Approximate values: calculated results with some random noise added.

The conduction band step from Sr0.5Pb0.5Zr0.5Sn0.5O3 to SrZrO3 for the Sr0.5Pb0.5Zr0.5Sn0.5O3/SrZrO3 heterojunction grown on KTaO3(001) (remark: this method failed a lab check: barrier for electrons), according to approximate dielectric-dependent hybrid + spin-orbit coupling, is about 0.53 eV.
Here the conduction band step from In0.3125Ga0.6875P to GaAs for the InxGa1−xP (x = 0.3125)/GaAs heterojunction grown on Al0.3125Ga0.6875As(001) is given by approximate HSE06 + spin-orbit coupling as -0.44 eV.
We consider GaP/AlAs0.5P0.5 on GaP(001), for which the approximate HSE06 + spin-orbit coupling conduction band step from GaP to AlAs0.5P0.5 is -0.82 eV.
If you need the conduction band step from Si0.1875Ge0.8125 to Ge for Si0.1875Ge0.8125/Ge on Ge(110), approximate HSE06 + spin-orbit coupling gives -0.11 eV.
For the AlxGa1−xAs (x = 0.8125)/InxAl1−xAs (x = 0.0625) heterojunction grown on AlAs0.5625P0.4375(001), approximate HSE06 + spin-orbit coupling gives the conduction band step from Al0.8125Ga0.1875As to In0.0625Al0.9375As as about -0.2 eV.
